ML estimates for real and hypothetical materials.

Within ML-r2SCAN+rVV10, orthorhombic ScAlN2 (100) [wurtzite (11-20)] with an orthorhombic V2B3 (010) overlayer (remark: this method failed a lab check) is found to have a work of separation of 2.9 J/m2.